Machine-learning estimates, not calculations

Within ML-predicted HSE06, S on Si's site next to interstitial O in 4H-SiC in P63mc is found to have an Eb for neutral pair from neutral constituents (energy cost of separating the pair) of 2.47 eV.

Within ML-predicted HSE06, the K–Li complex (K_{i}–Li_{Hf}) in baddeleyite-type hafnium(IV) oxide is found to have an Eb for neutral pair from neutral constituents (energy cost of separating the pair) of 5.99 eV.